Machine-learning estimates, not calculations

rhombohedral Sb(0001)/tetragonal Ba4As2O(110) junction | ML-predicted r²SCAN+rVV10 (remark: this method failed a lab check: work of separation) | ideal work of separation (W_sep) 0.38 J m-2
orthorhombic ScGe(010)/orthorhombic YGe3(010) junction | ML-predicted r²SCAN+rVV10 | ideal work of separation (W_sep) 2.63 J m-2
Pm-3m NbO(100) on P21/m MoTe2(001) | ML-predicted r²SCAN+rVV10 | ideal work of separation (W_sep) 1.68 J m-2
monoclinic MoO2(10-1)/cubic YPd3(110) junction | ML-predicted r²SCAN+rVV10 | ideal work of separation (W_sep) 1.84 J m-2